Rough figures, taken from calculations and perturbed at random

{"compound": "monoclinic HfO2", "space_group": "P21/c", "system": "F on O's site next to N on O's site", "method": "approximate HSE06", "E_bind (energy cost of separating the pair) for F_{O}⁺ + N_{O}⁴⁺ → (F_{O}–N_{O})⁵⁺ [eV]": -0.6}